Estimates, from a fitted model

Columns: ML-estimated bulk modulus [gigapascals]; ML-estimated Young's modulus [GPa]; ML-estimated isotropic shear modulus [GPa]
Er3LiMgBr12 19.9 25 10
V3Fe 201 250 90
Rb3ScF6 (rubidium hexafluoroscandate) 33.3 40 16
Pd4B5 207 190 72
Fe0.97Bi0.03Al2O4 204 220 90
N2SiC 178 320 130
Ga2Te 37.7 52 21
Fe1.91Bi0.09Ir2O7 255 220 80
Hf4Mn3Co4Si9 181 280 110
NiC 222 240 90
Lu4Zr3O12 170 240 90
NbRu3 264 350 140
Hf2FeO 186 210 80
MgBi2Se4 44.6 53 21
Y2Co3O7 181 210 80
Sr7Co2Ge2Se14 42.9 54 21